These calculated values have been blurred a little, so none is exact.

Q: What is the approximate HSE06+SOC segregation energy from the bulk for the Sn_Si defect coordinated to 2 Mo and 3 Si at site 2 in plane 1 of Si/a-Mo0.33Si0.67 junction sample 1? A: -0.47 eV.
The approximate r2SCAN (VASP, relaxed, k points: 4) value of the segregation energy from the bulk for the S_Si defect coordinated to 1 Co and 4 Si at site 4 in plane 2 of Si/a-Co0.50Si0.50 junction sample 2 is -1.7 eV.
What does approximate HSE06+SOC give for the segregation energy from the bulk of a substitutional carbon impurity at the a-Ti0.62(Si,Ge)0.38-on-Si0.5Ge0.5 contact (sample 1, atomic plane 4, Si site 1, first shell of 2 Ge and 2 Si)? -0.18 eV.
Going by approximate HSE06+SOC, the segregation energy from the bulk for substitutional Al on Si site 3 of plane 5, with 4 Si nearest neighbors, in wide sample 3 of an amorphous Ti0.50Si0.50 contact to Si should be -1.02 eV.
